{"formula": "Ba3CaPtO6", "sg": "R-3c", "xc": "ML-r2SCAN", "effective mass (holes) [m₀]": 2.68}
{"formula": "ScMgRbSeS2", "sg": "P21, monoclinic", "xc": "ML-r2SCAN+rVV10", "effective mass (holes) [m₀]": 1.09}
{"formula": "ScLi2ClO6", "sg": "R3, rhombohedral", "xc": "ML-r2SCAN", "effective mass (holes) [m₀]": 5.8}
{"formula": "NbScO3", "sg": "R-3, rhombohedral", "xc": "ML-r2SCAN+U", "effective mass (holes) [m₀]": 2.17}
{"formula": "SnGa2ZnP4", "sg": "Pmn21, orthorhombic", "xc": "ML-r2SCAN+rVV10", "effective mass (holes) [m₀]": 0.48}
{"formula": "TlBr5", "sg": "Cm, monoclinic", "case": "carriers: holes", "xc": "ML-HSE06 with spin-orbit coupling where it matters, averaged at 300 K", "HSE06 mean hole effective mass mh* [m₀]": 1.48}
{"formula": "LiTlOsCl6", "sg": "P-31c", "xc": "ML-r2SCAN+rVV10", "effective mass (holes) [m₀]": 3.7}
{"formula": "MnNa2Cl5", "sg": "Cmcm, orthorhombic", "xc": "ML-r2SCAN+U+rVV10", "effective mass (holes) [m₀]": 3.6}